CsHSO4 [P21/c], (010) surface, from the bulk band edges | ML-r²SCAN+rVV10 | IP: 7.25 eV
InBaGe3 [Cmmm], V(Ba)^{×} defect, Ba-rich conditions | ML-DFT-r2SCAN | formation energy E_f: 3.15 eV
ordered MgTe0.25S0.75 [P-43m] | ML-r²SCAN and r²SCAN+rVV10 | static k value: 6.6
CuNi2Hf2 [Immm] | ML-DFT-r2SCAN | predicted Eg: 0.00 eV